Values estimated by a neural network for materials that may not exist.

| Formula | Symmetry | Case | Functional | Remark | Result |
|---|---|---|---|---|---|
| crystalline HfTa/a-HfO2 interface, with 4.5 interfacial O atoms per nm² | - | - | ML-r²SCAN | a learned potential made the glass | unrelaxed work of separation 3.27 J m-2 |
| Zr | P6/mmm | dilute Cu solute | ML-r²SCAN | - | solution enthalpy referenced to the pure solute element 0.56 eV |
| amorphous Be0.5Hf0.5O1.09N0.27 on monolayer WS2 | - | - | ML-r²SCAN with hybrid band edges | a learned potential made the glass; this method failed a lab check | conduction band discontinuity (Be0.5Hf0.5O1.09N0.27 minus WS2) 2.11 eV |
| LaLu0.5Al0.5O3/Ba0.5Sr0.5Zr0.75Sn0.25O3 interface, (001) orientation, at the in-plane lattice constant of PbSnO3 | - | - | an ML model of a dielectric-dependent hybrid + SOC | this method failed a lab check | valence-band offset (LaAl0.5Lu0.5O3 minus Ba0.5Sr0.5Zr0.75Sn0.25O3) 0.79 eV |
| rhombohedral TaHfNb2C4 | R3m, #160 | neutral missing C atom (v_C), under carbon-rich conditions | ML-r²SCAN | - | E_form 0.06 eV |
| HfB2 on an InAlAs2 (001) substrate | - | - | ML-r²SCAN | - | interfacial energy 1.89 J m-2 |
| largely disordered PtZn on amorphous Al2O3 | - | - | ML-r²SCAN | a learned potential made the glass; this method failed a lab check | gate electrode EWF 4.63 eV |
| monoclinic Ca5SnCl12 | C2/m, #12 | - | ML-r²SCAN+rVV10 | - | effective mass of electrons 1.66 mₑ |
| SnGeTeSe | Cm | - | ML-HSE06 + SOC | - | effective mass of electrons 0.201 mₑ |
| Pt2Sn3 on BeTe(110) | - | - | ML-r²SCAN | - | interfacial energy 0.86 J m-2 |
| Re(0001) on YPO4(100) (zircon structure) | - | - | ML-r²SCAN+rVV10 | this method failed a lab check | interfacial work of separation 0.92 J m-2 |
| cubic LaPd3 (100)/orthorhombic PbZrO3 (011) interface | - | - | ML-r²SCAN+rVV10 | this method failed a lab check | interfacial work of separation 1.88 J m-2 |